Predictions of a model fitted to DFT for possibly hypothetical materials (not calculations):

crystal	space group	theory	remark	result
a-Sn79H21 (2.086 g/cc)	-	ML-r2SCAN+rVV10	a learned potential made the glass	modulus of elasticity 53 GPa
MgAuGa2	Cmcm	ML-PBEsol+SOC	-	intrinsic resistivity at 300 K 13 uOhm cm
CaZn3Hf4O12	Im-3	ML-r²SCAN	-	G 95 GPa
1L-SnO/Sn (101)	-	ML-r2SCAN+rVV10	-	work of adhesion W_adh for rigid separation 0.3 J m⁻²
MnRu2O6	P-31m	ML-r²SCAN	-	G 76 GPa
V3Fe7P2H7Cl7O15	Pccm, No. 49	ML-r2SCAN+U+rVV10	-	G 25 GPa
FrCsPu2Np2O12(0 1 0) surface	P2_1/m, No. 11	ML-r²SCAN	-	surface energy γ 0.4 J m⁻²
Si3Sn3As2Rh8F4	P-4m2, No. 115	ML-r²SCAN	-	Drude plasma energy ħΩ_p 3.0 eV